Surrogate-model predictions for real and hypothetical materials (not simulated directly).

ML-r²SCAN run on OsB2 on 3C-SiC(001) finished: specific interfacial energy = 2.07 J m⁻²
ML-r²SCAN run on PdTe₂ contact on BAs(001) finished: specific interfacial energy = 0.62 J m⁻²
ML-r²SCAN run on Ba contact on AlGaN₂(101̄0) finished: specific interfacial energy = 0.59 J m⁻²
ML-r²SCAN run on VNi3 on AlGaAs2(001) finished: specific interfacial energy = 0.99 J m⁻²
ML-r²SCAN run on MoIr₃ contact on BAs(110) finished: specific interfacial energy = 1.70 J m⁻²
ML-r²SCAN run on VZn₃ contact on ZnO(101̄0) finished: specific interfacial energy = 1.20 J m⁻²
ML-r²SCAN run on Zr₅Si₃ contact on c-BN(110) finished: specific interfacial energy = 3.21 J m⁻²
ML-r²SCAN run on La₂Sb contact on AlGaN₂(0001) finished: specific interfacial energy = 0.42 J m⁻²
ML-r²SCAN run on Ag₃Sb contact on SiGe(001) finished: specific interfacial energy = 0.64 J m⁻²
ML-r²SCAN run on Sc5Pb3 on AlN(000-1) finished: specific interfacial energy = 1.38 J m⁻²
ML-r²SCAN run on PdSi contact on InP(110) finished: specific interfacial energy = 0.70 J m⁻²
ML-r²SCAN run on MoIr₃ contact on CdS(101̄0) finished: specific interfacial energy = 1.65 J m⁻²